Surrogate-model predictions

At the ML-estimated HSE06 level, a silicon atom occupying a hafnium site next to an extra, interstitial sodium atom in monoclinic HfO2 (P21/c) shows an energy released by the reaction Si_Hf(-1) + Na_i(+1) → Si_Hf–Na_i(0) of 1.07 eV. At the estimated HSE06 level, Mn at a site normally held by Mo immediately neighbouring one Al atom in place of a host Mo atom in 2H-MoS2 (P63/mmc) shows a E_B (neutral) of 0.83 eV. At the surrogate HSE06 level, Zr substituting for Ga directly beside Ge on the Ga sublattice in ZB GaAs shows a binding energy (positive if they attract) (Ge_Ga(+1) + Zr_Ga(+1) → Ge_Ga–Zr_Ga(+2)) of -0.27 eV. According to ML-predicted HSE06, the La_O-H_i complex in A-type La2O3 has a neutral complex dissociation energy of 2.98 eV. At the estimated HSE06 level, a Mn interstitial paired with an O_i interstitial in ZrSiO4 (I41/amd) shows a binding energy of the neutral pair of 3.72 eV. At the estimated HSE06 level, As on Mg's site next to Li on Mg's site in rock-salt MgO shows a binding energy (positive if they attract) (Fermi level at mid-gap) of 0.64 eV. At the estimated HSE06 level, an extra, interstitial N atom beside Cl in place of one O atom in monoclinic ZrO2 (P21/c) shows a charge-conserving binding energy for Cl_O(+1) + N_i(-1) → Cl_O–N_i(0) of 0.48 eV. According to ML-predicted HSE06, the 1NN complex of Sn at a site normally held by In with S substituting for O in bixbyite In2O3 has a binding energy in the neutral charge state of -0.02 eV. According to ML-estimated HSE06, the nearest-neighbour pair of one Mg atom in place of a host Zn atom and Ti on the Zn sublattice in zinc-blende ZnSe (F-43m) has an association energy for Mg_Zn(0) + Ti_Zn(+2) → Mg_Zn–Ti_Zn(+2) of 0.06 eV. According to ML-estimated HSE06, the Ag_C-F_C complex in C (Fd-3m) has a fixed-charge binding energy (q = -2) of 6.75 eV. According to ML-HSE06, Mg on W's site next to O on S's site in 2H-WS2 has a pair binding energy (Mg_W(-1) + O_S(0) → Mg_W–O_S(-1)) of 0.79 eV. According to ML-estimated HSE06, the Te_N-Cu_i complex in sinoite (Si2N2O) has a complex binding energy, Te_N(+1) + Cu_i(+2) → Te_N–Cu_i(+3) of -1.12 eV. At the ML-predicted HSE06 level, a complex of a Cr atom at an interstitial site and interstitial Ni in diamond cubic Si (Fd-3m) shows a binding energy (positive if they attract) (between neutral defects) of 0.3 eV. According to ML-predicted HSE06, an interstitial H atom adjacent to the I-on-Te substitution in cubic CdTe has a charge-conserving binding energy for I_Te(+1) + H_i(-1) → I_Te–H_i(0) of 0.7 eV. At the ML-estimated HSE06 level, the Y_Ga substitutional defect immediately neighbouring substitutional Sn on the Ga site in β-Ga2O3 shows a pair binding energy for a Fermi level at mid-gap of -0.03 eV. According to ML-HSE06, a complex of substitutional Lu on the Si sublattice and Lu at a Si site in beta-Si3N4 (P63/m) has a binding energy (positive if they attract) (Lu_Si(-1) + Lu_Si(-1) → Lu_Si–Lu_Si(-2)) of -0.64 eV. According to estimated HSE06, substitutional indium on the hafnium sublattice paired with the oxygen vacancy in HfZrO4 (Pc) (an ordered alloy) has a complex binding energy for total charge -3 of 0.94 eV. According to ML-estimated HSE06, Be at a site normally held by B and Li on the B sublattice on neighbouring sites in h-BN (P63/mmc) has a neutral complex dissociation energy of 1.82 eV. According to ML-HSE06, a complex of Be replacing a Ga atom and Ca substituting for In in crystalline InGaZnO4, with Ga and Zn ordered in rows has a defect-pair binding energy for Be_Ga(+1) + Ca_In(0) → Be_Ga–Ca_In(+1) of 0.7 eV. At the estimated HSE06 level, F replacing a C atom next to a Na_i interstitial in 4H-SiC shows a fixed-charge binding energy (q = 0) of 1.84 eV. At the ML-predicted HSE06 level, the O_N-Te_N complex in wurtzite AlN shows a binding energy of the neutral pair of 1.87 eV. According to ML-HSE06, Ni on Ga's site next to a vacancy of As in In0.5Ga0.5As, with In and Ga in alternate (001) planes (the real alloy is mostly random) has a binding energy in the neutral charge state of 1.3 eV. According to ML-predicted HSE06, Sr at a site normally held by Si next to a single P atom replacing O in α-quartz SiO2 has an energy gain upon P_O(-1) + Sr_Si(-2) → P_O–Sr_Si(-3) of -0.81 eV. According to ML-estimated HSE06, Ca on W's site next to a vacancy of Se in 2H-WSe2 (P63/mmc) has a pair binding energy (Ca_W(-3) + v_Se(0) → Ca_W–v_Se(-3)) of 0.77 eV.